ML-r2SCAN predicts that a TiNi/a-HfO2 stack (remark: a learned potential made the glass) has a unrelaxed work of separation of 3.43 J/m². ML-r2SCAN gives crystalline Ta3TiN4 on amorphous ZrO2 (remark: a learned potential made the glass) a unrelaxed work of separation of 1.92 J/m². ML-r2SCAN predicts that an IrLu/a-HfO2 stack (remark: a learned potential made the glass) has a unrelaxed work of separation of 3.48 J/m². ML-r2SCAN gives a WSb/a-ZrO2 stack (remark: a learned potential made the glass) a unrelaxed work of separation of 0.28 J/m². ML-r2SCAN gives a crystalline Tc3Y/a-ZrO2 stack (remark: a learned potential made the glass) a unrelaxed work of separation of 3.99 J/m². ML-r2SCAN gives a crystalline Al3Ag/a-SiO2 stack (remark: a learned potential made the glass) a unrelaxed work of separation of 0.77 J/m². ML-r2SCAN gives a crystalline Pd3Ag/a-HfO2 stack (remark: a learned potential made the glass) a unrelaxed work of separation of 1.02 J/m². ML-r2SCAN gives a MoRh/a-HfSiO4 stack (remark: a learned potential made the glass) a unrelaxed work of separation of 1.34 J/m². ML-r2SCAN predicts that Ta3Ca on amorphous ZrO2 (remark: a learned potential made the glass) has a unrelaxed work of separation of 2.96 J/m². ML-r2SCAN predicts that crystalline Zr3Hf on amorphous ZrO2 (remark: a learned potential made the glass) has a unrelaxed work of separation of 4.42 J/m². ML-r2SCAN gives a Ni3Zr/a-Al2O3 stack, interfacial oxygen 7 nm⁻² (remark: a learned potential made the glass) a unrelaxed work of separation of 2.86 J/m². ML-r2SCAN gives crystalline TiC on amorphous ZrO2 with 2 O/nm² between them (remark: a learned potential made the glass) a unrelaxed work of separation of 4.61 J/m².